# Approximate values from a learned model for possibly hypothetical materials

We ran ML-PBEsol with spin–orbit coupling on Ba3BiO [Pm-3m] and found that its electrical resistivity at 300 K is 41.3 μΩ cm.

When cubic In2LiS4 [Fd-3m, #227] is calculated with ML-r²SCAN, the electrical resistivity at 300 K is 93 μΩ cm.

When hexagonal PtIrCo6 [P-6m2, #187] is calculated with ML-r²SCAN, the electrical resistivity at 300 K is 11.0 μΩ cm.

When cubic Bi2Ag3GeTe6 [I-43m, #217] is calculated with ML-r²SCAN, the electrical resistivity at 300 K is 124 μΩ cm.

When NdMnGe3 [I4mm] is calculated with ML-r²SCAN, the electrical resistivity at 300 K is 50 μΩ cm.

When orthorhombic Ru3Ni2Sc3 [Cmcm, #63] is calculated with ML-r²SCAN, the electrical resistivity at 300 K is 50 μΩ cm.

We ran ML-r²SCAN on ErIrIn [P-62m] and found that its electrical resistivity at 300 K is 56 μΩ cm.

We ran ML-r²SCAN on Pd3Au5 [P-4m2] and found that its electrical resistivity at 300 K is 4.08 μΩ cm.

We ran ML-r²SCAN on trigonal Zn3Nb5 [P-31m, #162] and found that its electrical resistivity at 300 K is 56 μΩ cm.

When monoclinic Sn2AuSr [C2/m, #12] is calculated with ML-PBEsol with spin–orbit coupling, the electrical resistivity at 300 K is 35.0 μΩ cm.

We ran ML-r²SCAN on orthorhombic W3Ta [Immm, #71] and found that its electrical resistivity at 300 K is 4.39 μΩ cm.

When tetragonal CuFe2Y5 [I4/mcm, #140] is calculated with ML-r²SCAN, the electrical resistivity at 300 K is 148 μΩ cm.

When Ni4O3 [R-3m] is calculated with ML-r²SCAN, the electrical resistivity at 300 K is 25.0 μΩ cm.

When hexagonal hafnium(II) oxide (HfO) [P-62m, #189] is calculated with ML-GGA-PBEsol, the electrical resistivity at 300 K is 20.1 μΩ cm.

We ran ML-r²SCAN on monoclinic LaFe6Si2Pd3 [P2/c, #13] and found that its electrical resistivity at 300 K is 47 μΩ cm.

We ran ML-PBEsol with spin–orbit coupling on tetragonal PtZrSi3 [I4mm, #107] and found that its electrical resistivity at 300 K is 32.8 μΩ cm.